Values estimated by a neural network for possibly hypothetical materials:

Formula & Space group & System & Functional & Remark & Result \\
\hline
PdMoNbB2 & Immm & - & ML-r2SCAN+rVV10 & - & formation energy -0.54 eV per atom \\
bcc Ta (100)/cubic CdF2 (111) interface & - & - & ML-r2SCAN+rVV10 with HSE06 band edges & this method failed a lab check & electron barrier 0.23 eV \\
α-Ta & - & isolated Ba solute atom & ML-DFT-r2SCAN & - & heat of solution from its element 5.01 eV \\
Pd15ZrY4 & P4/mmm & - & ML-DFT-r2SCAN & - & plasma frequency 3.91 eV \\
amorphous SiO2/HfO2 with an oxide layer of 75% Mo and 25% Sm & - & - & ML-DFT-r2SCAN & a learned potential made the glass; this method failed a lab check; the HfO2 is largely crystalline & threshold shift -0.301 V \\
amorphous Al-Lu-Hf-O-N (cation ratio Al:Lu:Hf = 76:16:8, N/(N+O) = 0.07) & - & - & ML-r2SCAN+rVV10 & a learned potential made the glass & Young's modulus 149 GPa \\
diamond (110) with an Yb3Si5 overlayer & - & - & ML-DFT-r2SCAN & - & interface energy 4.15 J/m² \\
P63/mmc Co(10-10) on Pbcn Mo2C(101) & - & - & ML-r2SCAN+rVV10 & this method failed a lab check & work of separation 4.44 J/m² \\
amorphous Si44Al44Ca12 oxynitride with 48% N & - & - & ML-DFT-r2SCAN & a learned potential made the glass & static dielectric constant 9.1 \\
HgCuKSiTe4 & P3_1 & - & ML-DFT-HSE06 & without LO-TO splitting & highest zone-center phonon frequency 402 cm⁻¹ \\
amorphous Ta54Te24Si22 oxide & - & - & ML-r2SCAN+rVV10 & a learned potential made the glass & density 5.92 g/cm³ \\
Sn2TlLa2KTe6 & P4/nbm & - & ML-r2SCAN+rVV10 & - & hole mass 0.37 m_e \\
amorphous Zr77Se23 oxide & - & - & ML-DFT-r2SCAN & a learned potential made the glass & static dielectric constant 19.6 \\
RbBaIF2 & Cmcm & - & ML-DFT-HSE06 & - & predicted band gap 5.21 eV \\
SnIn3Ca2 & Pmm2 & (111) facet & ML-RPBE & - & adsorption energy of CO by RPBE -0.35 eV \\
Au (001)/MgAl2O4 (001) interface & - & - & ML-r2SCAN+rVV10 with HSE06 band edges & - & electron barrier 3.78 eV \\